Surrogate-model predictions

crystal, theory, remark, W_sep [J m⁻²]
Fm-3m TiN(100) on R-3m RbHoSe2(0001), ML-predicted r²SCAN+rVV10, this method failed a lab check: work of separation, 0.24
antiperovskite K3AuO(110) grown on tetragonal ZrO2(100), ML-predicted r²SCAN+rVV10, -, 1.31
B2 ErMg(100) grown on cubic TiC(100), ML-predicted r²SCAN+rVV10, -, 2.56
Im-3m Nb(100) on P4/mcc TaTe4(100), ML-predicted r²SCAN+rVV10, -, 2.76
hexagonal Sr(10-10) grown on AlB2-type ThNi2(10-10), ML-predicted r²SCAN+rVV10, -, 2.65
tetragonal ZnF2(100) grown on trigonal Tm2O2S(0001), ML-predicted r²SCAN+rVV10, -, 1.19
hexagonal Zr(0001) grown on cubic Yb(111), ML-predicted r²SCAN+rVV10, -, 2.26
fcc Ag(100) grown on orthorhombic SrZnO2(100), ML-predicted r²SCAN+rVV10, this method failed a lab check: work of separation, 0.7
hexagonal LiPd(10-10) grown on tetragonal YB4(100), ML-predicted r²SCAN+rVV10, -, 3.22
R-3c IrF3(10-14) on Fm-3m K2SnCl6(110), ML-predicted r²SCAN+rVV10, -, 1.2
orthorhombic La3TaO7(110) grown on ε-GaSe(0001), ML-predicted r²SCAN+rVV10, -, 0.31
α-Pt2Si(101) grown on delafossite PtCoO2(01-12), ML-predicted r²SCAN+rVV10, -, 1.76